Machine-learning estimates, not calculations

{"formula": "C2/m BaBiO3(010) on P4/nmm LaCuOSe(100)", "xc": "ML-estimated r2SCAN+rVV10", "interface separation energy [J/m²]": 1.37}
{"formula": "interface between Ba(110) and FeB-structured HfSi(210)", "xc": "ML-estimated r2SCAN+rVV10", "remark": "this method has passed no lab check, and failed one on pairs that react", "work of interfacial separation per unit area [J/m²]": 1.54}
{"formula": "fcc Cu(111) grown on rhombohedral Ca2PI(10-14)", "xc": "ML-estimated r2SCAN+rVV10", "remark": "this method failed a lab check: work of separation", "interface separation energy [J/m²]": 1.16}
{"formula": "orthorhombic Cu2SnTe3(010) grown on tetragonal AlInAs2(100) [zincblende (110)]", "xc": "ML-estimated r2SCAN+rVV10", "remark": "this method failed a lab check: work of separation", "interface separation energy [J/m²]": 1.23}
{"formula": "trigonal PtSe2(0001) grown on rhombohedral MgPSe3(0001)", "xc": "ML-estimated r2SCAN+rVV10", "remark": "this method failed a lab check: work of separation", "interface separation energy [J/m²]": 0.31}
{"formula": "fcc Pb(110) grown on tetragonal W5Si3(110)", "xc": "ML-estimated r2SCAN+rVV10", "interface separation energy [J/m²]": 2.09}
{"formula": "cubic Ge(110) grown on monoclinic HfS3(001)", "xc": "ML-estimated r2SCAN+rVV10", "interface separation energy [J/m²]": 0.47}
{"formula": "tetragonal Mo3B2(110) grown on trigonal CaMg2Bi2(0001)", "xc": "ML-estimated r2SCAN+rVV10", "remark": "this method failed a lab check: work of separation", "interface separation energy [J/m²]": 1.98}
{"formula": "CsCl-type NdCd(110) grown on tetragonal Ir3Si(101)", "xc": "ML-estimated r2SCAN+rVV10", "interface separation energy [J/m²]": 3.75}
{"formula": "P63/mmc C(0001) on Pc Ag2ZnSiO4(010)", "xc": "ML-estimated r2SCAN+rVV10", "remark": "this method failed a lab check: work of separation", "interface separation energy [J/m²]": 0.44}
{"formula": "Pm-3m RuAl(100) on Pmmn Cu3Ge(001)", "xc": "ML-estimated r2SCAN+rVV10", "interface separation energy [J/m²]": 4.02}
{"formula": "tetragonal NbP(103) grown on orthorhombic CaTi2O4(001)", "xc": "ML-estimated r2SCAN+rVV10", "interface separation energy [J/m²]": 1.63}
{"formula": "cubic HfB12(100) grown on cubic CsH(100)", "xc": "ML-estimated r2SCAN+rVV10", "remark": "this method failed a lab check: work of separation", "interface separation energy [J/m²]": 0.69}
{"formula": "cubic TiCoSb(100) grown on orthorhombic OsP2(101)", "xc": "ML-estimated r2SCAN+rVV10", "interface separation energy [J/m²]": 3.21}
{"formula": "tetragonal Sn(110) grown on hexagonal Co(10-10)", "xc": "ML-estimated r2SCAN+rVV10", "interface separation energy [J/m²]": 2.83}
{"formula": "interface between Al3Sc(111) and Ti-terminated 211 MAX-structured Ti2AlN(0001)", "xc": "ML-estimated r2SCAN+rVV10", "remark": "this method has passed no lab check, and failed one on pairs that react", "work of interfacial separation per unit area [J/m²]": 3.82}
{"formula": "cubic BP(110) grown on orthorhombic KO(010)", "xc": "ML-estimated r2SCAN+rVV10", "interface separation energy [J/m²]": 0.47}
{"formula": "P-6m2 WC(10-10) on Fm-3m LiI(100)", "xc": "ML-estimated r2SCAN+rVV10", "remark": "this method failed a lab check: work of separation", "interface separation energy [J/m²]": 0.39}
{"formula": "Fm-3m Pd(100) on P4/mmm FePt(001)", "xc": "ML-estimated r2SCAN+rVV10", "interface separation energy [J/m²]": 5.6}
{"formula": "hexagonal Pd2Si(10-10) grown on orthorhombic CaH2(100)", "xc": "ML-estimated r2SCAN+rVV10", "remark": "this method failed a lab check: work of separation", "interface separation energy [J/m²]": 1.94}
{"formula": "tetragonal CoSn2(110) grown on antifluorite Be2C(111)", "xc": "ML-estimated r2SCAN+rVV10", "remark": "this method failed a lab check: work of separation", "interface separation energy [J/m²]": 0.87}
{"formula": "tetragonal BaCu2O2(001) grown on orthorhombic SrZrO3(010)", "xc": "ML-estimated r2SCAN+rVV10", "interface separation energy [J/m²]": 2.41}
{"formula": "rhombohedral Ti5Al2C3(0001) grown on L12 NbIr3(100)", "xc": "ML-estimated r2SCAN+rVV10", "interface separation energy [J/m²]": 6.24}
{"formula": "tetragonal Hf2Si(211) grown on orthorhombic CrB(010)", "xc": "ML-estimated r2SCAN+rVV10", "interface separation energy [J/m²]": 4.81}